Estimated by a model fitted to DFT

crystal & symmetry & system & theory & result \\
\hline
Hf0.5Zr0.5O2 in hafnia's polar orthorhombic form, with Hf and Zr in alternate (001) planes & - & Ga on Hf's site next to In on Zr's site & estimated HSE06 & energy gain upon Ga_Hf(0) + In_Zr(0) → Ga_Hf–In_Zr(0) 0.81 eV \\
α-quartz SiO2 & - & Sr on Si's site next to Te on O's site & estimated HSE06 & Fermi-level-dependent binding energy at mid-gap 2.45 eV \\
beta-Ga2O3 & C2/m & complex of Fe at a site normally held by Ga and Nb at a site normally held by Ga at nearest-neighbour separation & surrogate HSE06 & pair binding energy (Fe_Ga(0) + Nb_Ga(+1) → Fe_Ga–Nb_Ga(+1)) 0.25 eV \\
4H-SiC & - & substitutional Ca on the C site directly beside one Mn atom in an interstitial position & estimated HSE06 & binding energy in the neutral charge state 2.79 eV \\